Source of all values: a machine-learned model estimating the named method's output, not calculations or measurements. Some random noise has been added.

With ML-HSE06 hybrid DFT, the binding energy (positive if they attract) (between neutral defects) for a vacancy of N next to interstitial Al in Si2N2O (Cmc21) is 3.93 eV.
This section concerns a complex of an interstitial tantalum atom and an interstitial cobalt atom (Ta_{i}–Co_{i}) in baddeleyite (ZrO2), whose complex binding energy (energy cost of separating the pair) for neutral defects in ML-HSE06 hybrid DFT is 0.1 eV.
In this work, the binding energy (positive if they attract) (between neutral defects) for interstitial Ni next to interstitial Ti in ZnTe (F-43m) at the ML-HSE06 hybrid DFT level is 1.0 eV.
For a nickel–sodium defect pair (Ni_Al–Na_i) in B3 AlAs, ML-HSE06 hybrid DFT gives the binding energy (positive if they attract) (between neutral defects) as 0.5 eV.
Modelling Sb on Se's site next to interstitial Zr in 2H-WSe2 (P63/mmc) with ML-HSE06 hybrid DFT, one finds that the binding energy (positive if they attract) (between neutral defects) is 1.5 eV.
Going by ML-HSE06 hybrid DFT, the pair binding energy (neutral charge states, negative if unbound) for an added C atom on top of the layer paired with one Si atom in place of a host Se atom at nearest-neighbour distance in monolayer MoSe2 should be 1.2 eV.
